Surrogate-model predictions

ML-r²SCAN+rVV10 run on P6/mmm ScB2(0001) on Fd-3m Si(100) (remark: this method failed a lab check: work of separation) finished: work of separation = 3.43 J/m²
ML-r²SCAN+rVV10 run on I-4 Cu2ZnSnS4(001) on I41/a BaWO4(001) finished: work of separation = 0.81 J/m²
ML-r²SCAN+rVV10 run on Fm-3m Th(100) on P213 FeSi(100) (remark: this method failed a lab check: work of separation) finished: work of separation = 3.77 J/m²
ML-r²SCAN+rVV10 run on RhTe (101̄1)/Nb (100) finished: work of separation = 4 J/m²
ML-r²SCAN+rVV10 run on Pd(111) on Pd2Si(11−21) (Fe2P structure) (remark: this method has passed no lab check, and failed one on pairs that react) finished: work of separation = 3.85 J/m²
ML-r²SCAN+rVV10 run on hexagonal NbN (101̄1)/Pd₂Ge (112̄1) finished: work of separation = 3.24 J/m²
ML-r²SCAN+rVV10 run on RhSi (111)/NaTmS₂ (0001) (remark: this method failed a lab check: work of separation) finished: work of separation = 1.14 J/m²
ML-r²SCAN+rVV10 run on WB (112)/NaF (100) (remark: this method failed a lab check: work of separation) finished: work of separation = 0.69 J/m²
ML-r²SCAN+rVV10 run on Pnma IrSi(010) on P63/mmc Cr2AlC(0001) finished: work of separation = 4.48 J/m²
ML-r²SCAN+rVV10 run on cubic PbTiO₃ (110)/NbRuSb (110) finished: work of separation = 2.03 J/m²
ML-r²SCAN+rVV10 run on Nb₃Te (111)/Mo₂GaC (0001) finished: work of separation = 4.35 J/m²
ML-r²SCAN+rVV10 run on ErSb (100)/IrO₂ (100) finished: work of separation = 2.79 J/m²
ML-r²SCAN+rVV10 run on CaSb₂O₆ (112̄0)/MgWO₄ (010) finished: work of separation = 1.3 J/m²
ML-r²SCAN+rVV10 run on Co₂AlSi₂ (011̄1)/Cu₂SnS₃ (010) (remark: this method failed a lab check: work of separation) finished: work of separation = 1.66 J/m²
ML-r²SCAN+rVV10 run on CoPt (101)/BaAg₂ (011) finished: work of separation = 2.12 J/m²
ML-r²SCAN+rVV10 run on Fm-3m Al(110) on Fdd2 Y3Ge5(001) finished: work of separation = 1.69 J/m²
ML-r²SCAN+rVV10 run on Pm-3m Fe4N(100) on Pbam Ru5Si3(010) finished: work of separation = 4.76 J/m²
ML-r²SCAN+rVV10 run on BeS (100)/BaSe (100) finished: work of separation = 1.41 J/m²
ML-r²SCAN+rVV10 run on Nb₂AlC (0001)/Mn₂Au (110) finished: work of separation = 3.75 J/m²
ML-r²SCAN+rVV10 run on hexagonal NbN (101̄1)/TlF₃ (010) (remark: this method failed a lab check: work of separation) finished: work of separation = 6.41 J/m²
ML-r²SCAN+rVV10 run on Fm-3m ThP(100) on C2/m SrBi2O4(100) (remark: this method failed a lab check: work of separation) finished: work of separation = 0.73 J/m²
ML-r²SCAN+rVV10 run on NbP (001)/TaN (101̄1) (P6̄2m) finished: work of separation = 3.76 J/m²
ML-r²SCAN+rVV10 run on Be (0001) on a LiCl (110) substrate (remark: this method failed a lab check: a work of adhesion's change between two substrates) finished: work of separation = 0.31 J/m²
ML-r²SCAN+rVV10 run on Y (0001) on an Al-ended AlB₂ (0001) substrate (remark: this method has passed no lab check, and failed one on pairs that react) finished: work of separation = 2.84 J/m²